ML estimates for known or invented materials:

ML-r2SCAN run on Ho4TeSe3F4 (P-3c1) finished: G = 43 GPa
ML-HSEsol run on RbNdTa2O7 (Pmc21) finished: formation energy = -3.1 eV per atom
ML-r2SCAN+rVV10 run on ZrZnBi2 (I4/mcm, No. 140) finished: predicted energy gap = 0.0 eV
ML-HSE06 run on MnUS3 (Pnma, No. 62) finished: predicted energy gap = 1.4 eV